At the ML-r2SCAN+rVV10 level, SiAsSe (P4/nmm) shows a stiffness matrix element C66 of 34.4 GPa. At the ML-r²SCAN level, Sc2AuSi (P21/m) shows a stiffness matrix element C66 of 56.4 GPa. According to ML-r2SCAN+U, MoTeO4 (Cmcm) has a stiffness matrix element C66 of 38.0 GPa. At the ML-r²SCAN level, Gd3Ti2 (P42/mnm) shows a stiffness matrix element C66 of 30.8 GPa. According to ML-r²SCAN, Sr2CuAgN (P4/mmm) has a stiffness matrix element C66 of 22.1 GPa. At the ML-r²SCAN level, Ti4Zn3Ru (Pmmm) shows a stiffness matrix element C66 of 93.0 GPa. At the ML-r²SCAN level, ZrPdAs (Pnma) shows a stiffness matrix element C66 of 69.3 GPa. At the ML-r²SCAN level, CdCaPdO3 (C2/m) shows a stiffness matrix element C66 of 58.0 GPa. At the ML-r2SCAN+U level, MgPa4O10 (I4/m) shows a stiffness matrix element C66 of 77.3 GPa. According to ML-r2SCAN+rVV10, EuScBi (I4/mmm) has a stiffness matrix element C66 of 44.2 GPa. According to ML-r²SCAN, CsNaLaNbO5 (P4/nmm) has a stiffness matrix element C66 of 35.8 GPa. According to ML-r²SCAN, Ca3Pd7P4 (P4/mmm) has a stiffness matrix element C66 of 47.0 GPa. According to ML-r2SCAN+rVV10, Y5BiN4 (C2/m) has a stiffness matrix element C66 of 82.8 GPa. According to ML-r²SCAN, Sr2MoNi9 (Fmm2) has a stiffness matrix element C66 of 55.6 GPa. According to ML-r2SCAN+rVV10, Ca4As (Cm) has a stiffness matrix element C66 of 14.6 GPa. At the ML-r²SCAN level, Mn2Cu6Au (Fmmm) shows a stiffness matrix element C66 of 85.5 GPa.